Estimates for ideal, clean interfaces

Crystal, Theory, Remark, Work per unit area to separate the interface into two free surfaces [J/m2]
tetragonal magnesium fluoride (110)/defect chalcopyrite zinc indium telluride (100) interface, estimated r²SCAN+rVV10, -, 0.17
tetragonal Ba2HfS4 (001)/orthorhombic dicalcium silicate (100) interface, estimated r²SCAN+rVV10, -, 0.91
hexagonal tungsten diboride (0001)/cubic gallium phosphide (110) interface, estimated r²SCAN+rVV10, this method failed a lab check: work of separation, 3.41
monoclinic Nb6C5 (110)/rhombohedral strontium nitride iodide (0001) interface, estimated r²SCAN+rVV10, this method failed a lab check: work of separation, 0.59